Rough figures, taken from calculations and perturbed at random

Q: What does approximate HSE06 give for La occupying one Hf site adjacent to Zr substituting for Hf in monoclinic HfO2 [P21/c]?
A: The energy gain upon La_Hf(-1) + Zr_Hf(0) → La_Hf–Zr_Hf(-1) is -0.12 eV.

Task: estimate the approximate HSE06 result for Mg on Al's site next to Mg on Al's site in alpha-Al2O3.
Answer: energy lowering upon pairing, Mg_Al(0) + Mg_Al(+1) → Mg_Al–Mg_Al(+1) 0.32 eV